A fitted model's guesses (not simulated directly):

TaVCoIr (Pmmm) | ML-r²SCAN | daylight transmission at 10 nm thickness 15.9 %
Si2ZrNbO6 (Fm-3m) | ML-r²SCAN | daylight transmission at 10 nm thickness 71.4 %